Estimated by a model fitted to DFT

At the ML-predicted r²SCAN+rVV10 level, Ag(111) on ZrO2(110) (polar orthorhombic hafnia structure) (remark: this method failed a lab check: a work of adhesion's change between two substrates) shows an interfacial cleavage energy of 0.92 J m⁻². At the ML-predicted r²SCAN+rVV10 level, HoAs(100) (Fm-3m)/ZnGa2O4(110) (Fd-3m) (remark: this method failed a lab check: work of separation) shows a work of separation (WoS) of 1.46 J m⁻². According to ML-predicted r²SCAN+rVV10, I4/mcm Co2B(101) on I4/mmm ZrH2(112) has a work of separation (WoS) of 3.66 J m⁻². According to ML-predicted r²SCAN+rVV10, Nb3B2(111) (P4/mbm)/SrMg(110) (Pm-3m) has a work of separation (WoS) of 2.5 J m⁻². According to ML-predicted r²SCAN+rVV10, TaC(100) (Fm-3m)/CuS(0001) (P63/mmc) has a work of separation (WoS) of 1.77 J m⁻². According to ML-predicted r²SCAN+rVV10, Pm-3m MgPd(110) on Pm-3m VRh3(100) has a work of separation (WoS) of 3.46 J m⁻². At the ML-predicted r²SCAN+rVV10 level, P63/mmc Ru(0001) on R-3m KHoS2(0001) (remark: this method failed a lab check: work of separation) shows a work of separation (WoS) of 0.41 J m⁻². At the ML-predicted r²SCAN+rVV10 level, P-3m1 Ag2F(10-10) on Fm-3m HfN(100) shows a work of separation (WoS) of 2.74 J m⁻². According to ML-predicted r²SCAN+rVV10, Cmcm TiSi2(001) on I-4 BAsO4(100) (remark: this method failed a lab check: work of separation) has a work of separation (WoS) of 1.56 J m⁻². At the ML-predicted r²SCAN+rVV10 level, Sb(0001) on a VN(110) substrate (remark: this method has passed no lab check, and failed one on pairs that react) shows an interfacial cleavage energy of 1.26 J m⁻². At the ML-predicted r²SCAN+rVV10 level, LaSF(101) (P4/nmm)/BaZrN2(001) (P4/nmm) shows a work of separation (WoS) of 0.75 J m⁻². At the ML-predicted r²SCAN+rVV10 level, PbS(110) (Fm-3m)/LaOF(100) (P4/nmm) shows a work of separation (WoS) of 0.88 J m⁻². According to ML-predicted r²SCAN+rVV10, Pnma NiGe(001) on P42/mnm GeO2(101) (remark: this method failed a lab check: work of separation) has a work of separation (WoS) of 1.21 J m⁻². At the ML-predicted r²SCAN+rVV10 level, Sc(0001) on Re-ended ReB2(0001) (rhenium diboride structure) (remark: this method has passed no lab check, and failed one on pairs that react) shows an interfacial cleavage energy of 4.47 J m⁻². At the ML-predicted r²SCAN+rVV10 level, Ti2GaC(0001) (P63/mmc)/ThN(111) (Fm-3m) shows a work of separation (WoS) of 3.69 J m⁻². At the ML-predicted r²SCAN+rVV10 level, P42/mnm MoO2(100) on Pnma SrCaSi(001) (remark: this method failed a lab check: work of separation) shows a work of separation (WoS) of 1.95 J m⁻². According to ML-predicted r²SCAN+rVV10, Ta3N5(001) (Cmcm)/Gd3GaO6(110) (Cmc21) has a work of separation (WoS) of 1.5 J m⁻². According to ML-predicted r²SCAN+rVV10, Pm-3m LaPd3(111) on P21/m ZrTe3(001) has a work of separation (WoS) of 1.35 J m⁻². At the ML-predicted r²SCAN+rVV10 level, In(101) on Bi2O3(−101) (bismite structure) (remark: this method failed a lab check: a work of adhesion's change between two substrates) shows an interfacial cleavage energy of 0.63 J m⁻². According to ML-predicted r²SCAN+rVV10, GdSb(100) (Fm-3m)/Cu2ZnSiS4(010) (Pmn21) (remark: this method failed a lab check: work of separation) has a work of separation (WoS) of 0.86 J m⁻². At the ML-predicted r²SCAN+rVV10 level, TaTe4(100) (P4/mcc)/LaOBr(001) (P4/nmm) (remark: this method failed a lab check: work of separation) shows a work of separation (WoS) of 0.19 J m⁻². According to ML-predicted r²SCAN+rVV10, LuS(100) (Fm-3m)/GaN(110) (F-43m) (remark: this method failed a lab check: work of separation) has a work of separation (WoS) of 1.72 J m⁻². At the ML-predicted r²SCAN+rVV10 level, P-6m2 NbN(10-11) on Pmmn Ag3Sn(100) shows a work of separation (WoS) of 2.72 J m⁻². At the ML-predicted r²SCAN+rVV10 level, AuZn(100) (Pm-3m)/Rb2TeCl6(100) (Fm-3m) (remark: this method failed a lab check: work of separation) shows a work of separation (WoS) of 0.32 J m⁻². At the ML-predicted r²SCAN+rVV10 level, Im-3m Na(100) on I4/mmm Ca4As2O(101) (remark: this method failed a lab check: work of separation) shows a work of separation (WoS) of 0.64 J m⁻². At the ML-predicted r²SCAN+rVV10 level, Fm-3m Xe(111) on P-3m1 Ge2Sb2Te5(0001) shows a work of separation (WoS) of 0.2 J m⁻². At the ML-predicted r²SCAN+rVV10 level, P63/mmc MgMoN2(10-10) on C2/c BiO2(100) shows a work of separation (WoS) of 2.2 J m⁻². According to ML-predicted r²SCAN+rVV10, P63/mmc Ti2GaC(0001) on P4/mbm Ta3B2(100) has a work of separation (WoS) of 4.55 J m⁻². At the ML-predicted r²SCAN+rVV10 level, F-43m GaSb(111)A on P63/mmc LaSeF(0001) shows a work of separation (WoS) of 0.84 J m⁻². According to ML-predicted r²SCAN+rVV10, Pt(001) on SiO2(110) (rutile structure) (remark: this method failed a lab check: a work of adhesion's change between two substrates) has an interfacial cleavage energy of 0.95 J m⁻². At the ML-predicted r²SCAN+rVV10 level, P6/mmm ZrB2(0001) on Im-3m Li(110) shows a work of separation (WoS) of 3.68 J m⁻². According to ML-predicted r²SCAN+rVV10, HfSi2(010) (Cmcm)/Ag2O3(010) (Fdd2) (remark: this method failed a lab check: work of separation) has a work of separation (WoS) of 9.98 J m⁻².